Learned estimates of DFT results for materials that may not exist (not simulated directly).

NbSe (niobium monoselenide) (Pmc21) / ML-r²SCAN+rVV10 / absorption cross section per unit volume of a small sphere in water from 400 to 700 nm 11.6 μm²/μm³
Ag6Ga5Bi (Cmmm) / ML-DFT-r2SCAN / absorption cross section per unit volume of a small sphere in water from 400 to 700 nm 10.3 μm²/μm³
Ag2Cu4Zn5 (P2/m) / ML-DFT-r2SCAN / absorption cross section per unit volume of a small sphere in water from 400 to 700 nm 17.7 μm²/μm³
La3Sc3Zn5Ga5Fe28 (P-1) / ML-DFT-r2SCAN / absorption cross section per unit volume of a small sphere in water from 400 to 700 nm 15.9 μm²/μm³